Estimated by a model fitted to DFT

Q: What does ML-r2SCAN+rVV10 give for a film of calcium fluoride (111) on Ba<sub>5</sub>Ta<sub>4</sub>O<sub>15</sub>(0001)?
A: The interface separation energy is 0.4 J/m^2.

Task: estimate the ML-r2SCAN+rVV10 result for C2/m CoGe(001) on Pnma CaH2(001) (remark: this method failed a lab check: work of separation).
Answer: interface separation energy 2.5 J/m^2

Task: estimate the ML-r2SCAN+rVV10 result for cadmium(0001)/pentatitanium trisilicide (10−10) (remark: this method has passed no lab check, and failed one on pairs that react).
Answer: work of interfacial separation per unit area 1.7 J/m^2

Q: What does ML-r2SCAN+rVV10 give for a film of RbHoSe<sub>2</sub>(10-14) on LaCuO<sub>2</sub>(11-20)?
A: The interface separation energy is 0.6 J/m^2.